Estimates for ideal, clean interfaces

- Ca3SnO(110)/BeTe(110) interface: ML-r2SCAN+rVV10 work per unit area to separate the interface into two free surfaces 0.59 J/m2
- SiO2(100) [I-42d]/TeO2(100) interface: ML-r2SCAN+rVV10 work per unit area to separate the interface into two free surfaces 2.35 J/m2
- TaN(10-11) [P-62m]/MgF2(100) interface: ML-r2SCAN+rVV10 (remark: this method failed a lab check: work of separation) work per unit area to separate the interface into two free surfaces 0.94 J/m2
- WSe2(0001)/GaAs(100) interface: ML-r2SCAN+rVV10 work per unit area to separate the interface into two free surfaces 0.34 J/m2
- Pnnm PtGe2(010) on Pm-3m KMgF3(100): ML-r2SCAN+rVV10 (remark: this method failed a lab check: work of separation) work per unit area to separate the interface into two free surfaces 0.27 J/m2
- CsAu(110)/Sr3SiO(100) interface: ML-r2SCAN+rVV10 work per unit area to separate the interface into two free surfaces 0.67 J/m2
- LaS(100)/Ti2O(0001) interface: ML-r2SCAN+rVV10 work per unit area to separate the interface into two free surfaces 2.02 J/m2
- V3Si(100)/LaS(100) interface: ML-r2SCAN+rVV10 work per unit area to separate the interface into two free surfaces 1.9 J/m2
- Ga(001)/Cd(10-11) interface: ML-r2SCAN+rVV10 work per unit area to separate the interface into two free surfaces 1.21 J/m2
- Li(110) on Al-ended Nb2AlC(0001) (211 MAX structure): ML-r2SCAN+rVV10 (remark: this method has passed no lab check, and failed one on pairs that react) reversible work per unit area to separate the interface into two free surfaces 2.07 J/m2
- V(100)/YCuO2(10-10) interface: ML-r2SCAN+rVV10 (remark: this method failed a lab check: work of separation) work per unit area to separate the interface into two free surfaces 2.03 J/m2
- NbAu2(10-11)/PtSe2(0001) interface: ML-r2SCAN+rVV10 work per unit area to separate the interface into two free surfaces 1.17 J/m2
- Li(110) on a MgCO3(10−14) substrate: ML-r2SCAN+rVV10 (remark: this method failed a lab check: a work of adhesion's change between two substrates) reversible work per unit area to separate the interface into two free surfaces 0.74 J/m2
- TaAs(001)/BaSnF6(11-20) interface: ML-r2SCAN+rVV10 (remark: this method failed a lab check: work of separation) work per unit area to separate the interface into two free surfaces 0.17 J/m2
- Ga(001)/hexagonal NbN(10-11) interface: ML-r2SCAN+rVV10 work per unit area to separate the interface into two free surfaces 2.87 J/m2
- Y(0001) on a LaScO3(001) substrate: ML-r2SCAN+rVV10 (remark: this method failed a lab check: a work of adhesion's change between two substrates) reversible work per unit area to separate the interface into two free surfaces 1.97 J/m2
- Cu3Sn(001)/Si(111) interface: ML-r2SCAN+rVV10 (remark: this method failed a lab check: work of separation) work per unit area to separate the interface into two free surfaces 2.04 J/m2
- VTc(100)/HoHg(111) interface: ML-r2SCAN+rVV10 work per unit area to separate the interface into two free surfaces 3.38 J/m2
- KErS2(10-14)/CsPbCl3(110) interface: ML-r2SCAN+rVV10 work per unit area to separate the interface into two free surfaces 0.36 J/m2
- TaS2(0001)/Ag2F(01-11) interface: ML-r2SCAN+rVV10 work per unit area to separate the interface into two free surfaces 0.94 J/m2
- P42/mnm RuO2(110) on I41md TaP(103): ML-r2SCAN+rVV10 work per unit area to separate the interface into two free surfaces 1.8 J/m2
- NbRu(110)/ZrIr3(100) interface: ML-r2SCAN+rVV10 work per unit area to separate the interface into two free surfaces 6.64 J/m2
- In(110)/HfN(100) interface: ML-r2SCAN+rVV10 work per unit area to separate the interface into two free surfaces 1.37 J/m2
- P3121 IrGe4(0001) on P-3m1 HfS2(0001): ML-r2SCAN+rVV10 (remark: this method failed a lab check: work of separation) work per unit area to separate the interface into two free surfaces 0.72 J/m2